a-Ta0.71Zr0.25Nb0.04O2.375
functional: ML-r2SCAN+rVV10
remark: a learned potential made the glass
mean bond distance: 2.008 angstrom

a-B0.29La0.27Nb0.24Si0.2OxNy (N/(N+O) = 0.5)
functional: ML-r2SCAN+rVV10
remark: a learned potential made the glass
mean bond distance: 2.097 angstrom

a-Sn0.79W0.13Si0.08O2.13
functional: ML-r2SCAN+rVV10
remark: a learned potential made the glass
mean bond distance: 2.010 angstrom

a-Te0.81Sn0.1Zn0.09O1.91
functional: ML-r2SCAN+rVV10
remark: a learned potential made the glass
mean bond distance: 1.979 angstrom

a-Hf0.54B0.23Sc0.13La0.1O1.77
functional: ML-r2SCAN+rVV10
remark: a learned potential made the glass
mean bond distance: 2.075 angstrom

Ca37Mo13Zr50 metallic glass
functional: ML-r2SCAN
remark: a learned potential made the glass
mean bond distance: 3.420 angstrom

a-As19Ge20Se61
functional: ML-r2SCAN+rVV10
remark: a learned potential made the glass
mean bond distance: 2.402 angstrom

a-Ge14Se71Te15
functional: ML-r2SCAN+rVV10
remark: a learned potential made the glass
mean bond distance: 2.436 angstrom